# Machine-learning estimates (not simulated directly)

With ML-r²SCAN, we obtain for Na4Ta9Si3N14 (space group No. 164) a mean linear CTE at 300 K of 7 ×10⁻⁶ K⁻¹.
With ML-r2SCAN, quasi-harmonic to first order, we obtain for Cs2Ba3Mo3Re2O20 (space group No. 88) a r²SCAN orientation-averaged coefficient of linear thermal expansion at 300 K of 17 ×10⁻⁶ K⁻¹.